Compound & Functional & Remark & Separation work [J/m^2] \\
\hline
DyH2(111)/AgCl(110) junction, lattice match 3 & ML-r²SCAN+rVV10 & this method failed a lab check & 1.66 \\
WC(11-20)/CuGaSe2(110) junction & ML-r²SCAN+rVV10 & this method failed a lab check & 2.10 \\